Rough figures, taken from calculations and perturbed at random.

With approximate r²SCAN with HSE06 band edges, the p-type Schottky barrier for silicon(100) covered by YIn (remark: this method failed its lab check) is about 1.27 eV.
Using approximate r²SCAN+rVV10 with HSE06 band edges, we find that the p-type Schottky barrier for a tetragonal pentatungsten trisilicide (100) contact on cubic lead selenide (100) (remark: this method failed a lab check: a barrier's change between two metals on one substrate) is about 0.63 eV.
When c-BN(001) covered by AgZn (remark: this method failed its lab check) is treated with approximate r²SCAN with HSE06 band edges, the p-type Schottky barrier is about 2.97 eV.
Using approximate r²SCAN with HSE06 band edges, we find that the p-type Schottky barrier for c-BN(110) covered by Hf3Rh5 (remark: this method failed its lab check) is 3.30 eV.
The value we adopt for the approximate r²SCAN with HSE06 band edges p-type Schottky barrier of silicon(100) covered by Y3Si5 (remark: this method failed its lab check) is 0.86 eV.
Note that the approximate r²SCAN+rVV10 with HSE06 band edges p-type Schottky barrier for P6/mmm NbAu2(10-10) on Cmc21 Ag2GeS3(100) (remark: this method failed a lab check: a barrier's change between two metals on one substrate) is about 1.05 eV.
Note on a hexagonal hafnium(10-11) contact on orthorhombic As2SO6(001) (remark: this method failed a lab check: a barrier's change between two metals on one substrate): p-type Schottky barrier with approximate r²SCAN+rVV10 with HSE06 band edges is 2.8 eV.
For gallium arsenide (100) covered by Zr2Ag (remark: this method failed its lab check), the p-type Schottky barrier expected from approximate r²SCAN with HSE06 band edges is 0.8 eV.
As for the Hf0.5Si0.5O1.22N0.52/gallium nitride interface (remark: a learned potential made the glass), the valence band offset (barrier for holes from the semiconductor into the insulator) with approximate r²SCAN with hybrid band edges comes out at about -0.06 eV.
In approximate r²SCAN with hybrid band edges, the valence band offset (barrier for holes from the semiconductor into the insulator) associated with the Mg0.6Al0.4O0.87N0.22/4H-SiC interface (remark: a learned potential made the glass) is 1.12 eV.
Property: p-type Schottky barrier; system: I4/mcm Cr5B3(101) on F-43m CdS(110) (remark: this method failed a lab check: a barrier's change between two metals on one substrate); approximate r²SCAN+rVV10 with HSE06 band edges value: about 1.97 eV.
If approximate r²SCAN+rVV10 with HSE06 band edges is used for 1L-h-BN supported on gold(110), the resulting p-type Schottky barrier is about 2.35 eV.
Approximate r²SCAN with HSE06 band edges | zinc telluride (001) covered by Ti3Pd5 (remark: this method failed its lab check) | p-type Schottky barrier | about 0.5 eV
The p-type Schottky barrier obtained with approximate r²SCAN with HSE06 band edges for silicon(110) covered by titanium monotelluride (remark: this method failed its lab check) is 0.94 eV.
[approximate r²SCAN with HSE06 band edges] The p-type Schottky barrier for gallium nitride (0001) covered by VZn3 (remark: this method failed its lab check) is 3.1 eV.
For the valence band offset (barrier for holes from the semiconductor into the insulator) of the Sm0.8Si0.2O1.37N0.15/germanium interface (remark: a learned potential made the glass; this method failed its lab check; 4f levels left out), approximate r²SCAN with hybrid band edges yields about 2.21 eV.
Here the p-type Schottky barrier for an orthorhombic chromium monoboride (021) contact on tetragonal hafnium silicate (110) (remark: this method failed a lab check: a barrier's change between two metals on one substrate) is given by approximate r²SCAN+rVV10 with HSE06 band edges as 4.4 eV.
For the p-type Schottky barrier of Nb3Ga on 4H-SiC(000-1) (remark: this method failed its lab check), approximate r²SCAN with HSE06 band edges yields 1.68 eV.
